ML estimates for materials that may not exist (not calculations):

ML-r²SCAN run on Ca2ErCu3O6 (Pbcn) finished: mean sound speed = 3.26 km/s
ML-r2SCAN+rVV10 with HSE06 band edges run on I-42d CuPN2(110) on P42/nmc ZrO2(100) finished: conduction offset (film less substrate) = 0.04 eV
ML-HSE06 with spin–orbit coupling run on GaAs0.6875Sb0.3125/AlAs0.8125Sb0.1875 heterojunction on GaAs(001) finished: predicted first layer's gap = 0.90 eV
ML-r2SCAN+U run on monoclinic Na3LaVNi2F13 (C2/c, monoclinic) finished: predicted least direct gap slope with log volume = 0.47 eV
ML-r²SCAN run on hexagonal MgHf2Pt6 (P6/mmm, hexagonal) finished: states at Fermi level with spin-orbit coupling = 0.432 per eV per atom
ML-r2SCAN+rVV10 run on amorphous Ta19Ge8Zr73 (remark: a learned potential made the glass) finished: mean bond length = 3.130 Å
ML-r2SCAN+rVV10 run on trigonal AsH (P3_1, trigonal) finished: density = 3.30 g/cm³
ML-r²SCAN run on orthorhombic Ni5Ti (Cmmm, orthorhombic) finished: lowest plasma frequency = 3.40 eV
ML-r2SCAN+rVV10 run on orthorhombic Cs2EuBr4 (Pbam, orthorhombic) finished: distance to the next conduction band of its spin = 0.30 eV
ML-r2SCAN+rVV10 shifted to the HSE06 gap run on monoclinic PbN2Cl2 (C2/m, monoclinic) finished: onset of direct absorption at 10 per μm = 5.25 eV
ML-r2SCAN shifted to the HSE06 gap run on hexagonal ordered Ga0.75Al0.25Se (P6_3mc, hexagonal) finished: onset of direct absorption at 1 per μm = 2.46 eV
ML-r²SCAN run on monoclinic La3Ru2Al3 (C2/m, monoclinic) finished: interband ε2 (5 eV) = 7.42